Task: estimate the ML-HSE06 + SOC result for Zn0.375Cd0.625S0.4375Te0.5625/Zn0.375Mg0.625Te on ZnTe(001) (remark: this method failed a lab check).
Answer: conduction band offset (second layer relative to the first layer) 1.1 eV

Q: What does ML-HSE06 + SOC give for the Al0.75Ga0.25As0.0625Sb0.9375/AlSb interface on Al0.75Ga0.25Sb(001) (remark: this method failed a lab check)?
A: The conduction band offset (second layer relative to the first layer) is 0.0 eV.

Task: estimate the ML-HSE06 + SOC result for the In0.5Al0.1875Ga0.3125As/In0.25Al0.75As0.375Sb0.625 interface on GaAs(001) (remark: this method failed a lab check).
Answer: conduction band offset (second layer relative to the first layer) 0.3 eV

Task: estimate the ML-HSE06 + SOC result for the Ga0.8125In0.1875As/Ga0.625Al0.375As interface on Ge(110) (remark: this method failed a lab check).
Answer: conduction band offset (second layer relative to the first layer) 0.4 eV

Q: What does ML-HSE06 + SOC give for the GaSb/Al0.875Ga0.125As0.1875Sb0.8125 interface on InAs(001) (remark: this method failed a lab check)?
A: The conduction band offset (second layer relative to the first layer) is 0.3 eV.

Task: estimate the ML-HSE06 + SOC result for the CdSe0.9375S0.0625/Mg0.3125Cd0.6875Se interface on CdTe(001) (remark: this method failed a lab check).
Answer: conduction band offset (second layer relative to the first layer) 0.3 eV

Task: estimate the ML-HSE06 + SOC result for the Al0.0625Ga0.9375As0.4375Sb0.5625/In0.4375Ga0.5625As0.625P0.375 interface on In0.3125Al0.6875As0.75P0.25(001) (remark: this method failed a lab check).
Answer: conduction band offset (second layer relative to the first layer) -0.4 eV

Task: estimate the ML-HSE06 + SOC result for the GaAs/In0.625Al0.3125Ga0.0625P interface on InAs(001) (remark: this method failed a lab check).
Answer: conduction band offset (second layer relative to the first layer) 0.6 eV